Calculated results with some random noise added

- 4H-SiC [P63mc], Ga-on-Si substitution neighboring a S-on-C substitution (GaSi–SC): approximate HSE06 binding energy (positive if they attract) (between neutral defects) 3.78 eV